Within ML-r2SCAN, BaNd2O4 [Pnma] is found to have an E_form of -3.42 eV atom⁻¹.
a-Se0.57Ge0.27Te0.16 was studied in ML-r2SCAN+rVV10 (remark: a learned potential made the glass), where its mass density ρ_m equals 4.41 g/cm³.
Be7Ga16PoSe16Te16(001) surface [P2] was studied in ML-r2SCAN, where its surface energy per unit area equals 0.40 J m-2.
B2BaIn2N4(001) surface [C2/m] was studied in ML-r2SCAN+rVV10, where its VBM depth below vacuum equals 2.85 eV.
Co15La5Ni6Pt12 [P-6] was studied in ML-r2SCAN, where its bare plasma frequency ω_pl equals 2.56 eV.
Ba on Rb's site in RbK2Ho(PO4)2 [P-3m1] was studied in ML-r2SCAN with HSE06 band edges (remark: further charges may be stable; 4f levels left out), where its donor level (+/0) above E_v equals 5.84 eV.
Mg6PdPtRh6Zn11 [P1] was studied in ML-r2SCAN, where its shear modulus equals 46.4 GPa.
amorphous Ga15Si8Sb4S59Te14 was studied in an ML model of a learned potential, where its ρ_mass equals 3.24 g/cm³.
Sc in dilute solid solution in Pd was studied in ML-r2SCAN, where its dissolution energy from the elemental solute equals -3.69 eV.
amorphous SiO2/HfO2 with a mixed-oxide dipole layer (50% Eu, 50% Ho) was studied in ML-r2SCAN (remark: a learned potential made the glass; this method failed a lab check; the HfO2 is largely crystalline), where its ΔV_th equals -0.395 V.
Within ML-r2SCAN, SrMg2ZnF8 [Cmmm] is found to have an electron band mass of 0.56 m_0.
the hexagonal Ru(10-10)/hexagonal Pd2Ge(10-10) interface was studied in ML-r2SCAN+rVV10 (remark: this method failed a lab check), where its W_sep equals 3.95 J m-2.
Within ML-r2SCAN, Hf3O3Sc2Y [P-3m1] is found to have a predicted E_gap of 0.00 eV.
Ga3Mn5(20-21) surface [P6_3/mcm] was studied in ML-PBEsol, where its WF equals 4.56 eV.
Within an ML model of a learned potential, amorphous As62Mg38 oxide is found to have a ρ_mass of 3.51 g/cm³.
Within ML-r2SCAN, amorphous Si68Zn32 oxynitride with 50% N (remark: a learned potential made the glass) is found to have a zero-frequency dielectric constant of 8.5.